## amorphous Sr41As38Al14Ti7 oxide
an ML model of a learned potential results
mass density (ρ): 4.01 g/cm3

## amorphous germanium-silicon-selenium (15 at.% Ge, 11 at.% Si and 74 at.% Se)
an ML model of a learned potential results
mass density (ρ): 3.61 g/cm3

## amorphous Si83Al10Sc7 oxynitride with 30% N
an ML model of a learned potential results
mass density (ρ): 2.63 g/cm3

## amorphous As21Ga11Ge12Te56
an ML model of a learned potential results
mass density (ρ): 5.21 g/cm3

## amorphous silicon-antimony-tellurium-selenium (9 at.% Si, 16 at.% Sb, 16 at.% Te and 59 at.% Se)
an ML model of a learned potential results
mass density (ρ): 4.63 g/cm3

## amorphous Ge78Al22 oxide
an ML model of a learned potential results
mass density (ρ): 3.15 g/cm3

## amorphous germanium-silicon-tellurium-selenium (5 at.% Ge, 18 at.% Si, 61 at.% Te and 16 at.% Se)
an ML model of a learned potential results
mass density (ρ): 4.57 g/cm3

## a-Ta-Si-La-O (cation ratio Ta:Si:La = 36:32:32)
an ML model of a learned potential results
mass density (ρ): 5.67 g/cm3

## amorphous As20Si12Se51Te17
an ML model of a learned potential results
mass density (ρ): 4.11 g/cm3

## amorphous Ga94Ta6 oxide
an ML model of a learned potential results
mass density (ρ): 4.56 g/cm3

## a-Mg-Al-Ta-O (cation ratio Mg:Al:Ta = 65:31:4)
an ML model of a learned potential results
mass density (ρ): 3.31 g/cm3

## amorphous Si50Y33Ta9Al8 oxide
an ML model of a learned potential results
mass density (ρ): 3.85 g/cm3

## amorphous germanium-silicon-antimony-selenium (23 at.% Ge, 12 at.% Si, 15 at.% Sb and 50 at.% Se)
an ML model of a learned potential results
mass density (ρ): 4.36 g/cm3

## a-Si<sub>25.8</sub>Y<sub>11.1</sub>O<sub>53</sub>N<sub>10.1</sub>
an ML model of a learned potential results
mass density (ρ): 3.32 g/cm3

## amorphous aluminum-tellurium-selenium-sulfur (9 at.% Al, 21 at.% Te, 67 at.% Se and 3 at.% S)
an ML model of a learned potential results
mass density (ρ): 4.44 g/cm3

## amorphous arsenic-antimony-carbon-selenium-sulfur (34 at.% As, 10 at.% Sb, 11 at.% C, 8 at.% Se and 37 at.% S)
an ML model of a learned potential results
mass density (ρ): 3.59 g/cm3

## amorphous Si28As8Sb21Te34S9
an ML model of a learned potential results
mass density (ρ): 4.49 g/cm3

## amorphous As43Al38Sc19 oxide
an ML model of a learned potential results
mass density (ρ): 3.47 g/cm3

## a-Al<sub>31.6</sub>Si<sub>10.5</sub>O<sub>37.1</sub>N<sub>20.9</sub>
an ML model of a learned potential results
mass density (ρ): 2.92 g/cm3

## amorphous gallium-germanium-arsenic-tellurium (47 at.% Ga, 17 at.% Ge, 27 at.% As and 9 at.% Te)
an ML model of a learned potential results
mass density (ρ): 4.94 g/cm3

## amorphous Al61Mg29Sc10 oxide
an ML model of a learned potential results
mass density (ρ): 2.99 g/cm3

## a-La<sub>27.1</sub>Si<sub>12.9</sub>Ti<sub>1.7</sub>O<sub>35</sub>N<sub>23.3</sub>
an ML model of a learned potential results
mass density (ρ): 5.38 g/cm3

## amorphous As70La30 oxide
an ML model of a learned potential results
mass density (ρ): 4.49 g/cm3

## amorphous gallium-antimony-tellurium-selenium (15 at.% Ga, 44 at.% Sb, 17 at.% Te and 24 at.% Se)
an ML model of a learned potential results
mass density (ρ): 5.60 g/cm3